Estimated by a model fitted to DFT

Task: estimate the ML-HSE06 result for Br on O's site next to interstitial O in baddeleyite-type HfO2 (remark: shallow levels aren't counted).
Answer: transition level above valence band (+1/-1) 2.24 eV

Task: estimate the surrogate HSE06 result for an oxygen vacancy beside zinc in place of one silicon atom in α-quartz SiO2 (remark: shallow levels aren't counted).
Answer: 0/-1 level relative to the VBM 4.09 eV

Q: What does estimated HSE06 give for the nearest-neighbour pair of the Ti_Al substitutional defect and W at a site normally held by Al in θ-Al2O3 (space group C2/m) (remark: shallow levels aren't counted)?
A: The ε(+2/+1) above the valence band maximum is 3.07 eV.

Task: estimate the ML-predicted HSE06 result for B on N's site next to Fe on B's site in h-BN (space group P63/mmc) (remark: shallow levels aren't counted).
Answer: transition level above valence band (0/-1) 3.1 eV

Task: estimate the ML-HSE06 result for the nearest-neighbour pair of O on the Mg sublattice and the Ge-on-Mg substitution in MgO (space group Fm-3m) (remark: shallow levels aren't counted).
Answer: +3/+2 thermodynamic level (from VBM) 1.91 eV

Q: What does surrogate HSE06 give for a vacancy left by a missing Sc atom and interstitial Co side by side in cubic Sc2O3 (remark: shallow levels aren't counted)?
A: The (+3/+2) level measured from the valence band maximum is 0.71 eV.

Q: What does ML-predicted HSE06 give for substitutional Y on the Hf sublattice beside Ge at a Zr site in HfZrO4 (space group Pc) (an ordered alloy) (remark: shallow levels aren't counted)?
A: The position of the -1/-3 level above the VBM is 4.36 eV.

Task: estimate the ML-predicted HSE06 result for C on As's site next to Mo on Al's site in zinc-blende AlAs (remark: shallow levels aren't counted).
Answer: ε(+1/0) above the valence band maximum 0.71 eV

Q: What does ML-estimated HSE06 give for the C_Si-Na_Si complex in Si2N2O (space group Cmc21) (remark: shallow levels aren't counted)?
A: The +1/0 ionization level above the VBM is 0.81 eV.

Task: estimate the surrogate HSE06 result for interstitial Cu next to interstitial Cu in diamond cubic Si (remark: shallow levels aren't counted).
Answer: location of ε(+1/0) above the valence band edge 0.67 eV

Q: What does ML-predicted HSE06 give for Y on the C sublattice paired with the O_i defect at nearest-neighbour distance in diamond (remark: shallow levels aren't counted)?
A: The ε(0/-1) referenced to the valence band edge is 3.12 eV.

Q: What does surrogate HSE06 give for Mn on Ga's site next to Zn on Ga's site in wurtzite GaN (remark: shallow levels aren't counted)?
A: The location of ε(0/-1) above the valence band edge is 1.33 eV.

Task: estimate the ML-HSE06 result for O on F's site next to a vacancy of Ca in fluorite CaF2 (remark: shallow levels aren't counted).
Answer: -2/-3 level relative to the VBM 5.47 eV

Q: What does ML-predicted HSE06 give for the Zn_O-Zr_Zn pair in wurtzite ZnO (remark: shallow levels aren't counted)?
A: The ε(+4/+2) above the valence band maximum is 0.97 eV.

Q: What does estimated HSE06 give for the nearest-neighbour pair of Ge at a site normally held by Al and Sr on the Al sublattice in wurtzite AlN (space group P63mc) (remark: shallow levels aren't counted)?
A: The ε(0/-2) above the valence band maximum is 5.11 eV.

Q: What does surrogate HSE06 give for Re at a site normally held by Zn next to an extra Li atom between lattice sites in zinc-blende ZnSe (remark: shallow levels aren't counted)?
A: The position of the +1/0 level above the VBM is 1.85 eV.